Compound; Symmetry; Functional; Estimated band gap [eV]
Rb24La7BiSb16Se48; P-3m1, trigonal; ML-HSE06; 1.8
Li2Hf2RhCoZnSn; R3m, rhombohedral; ML-HSE06; 1.4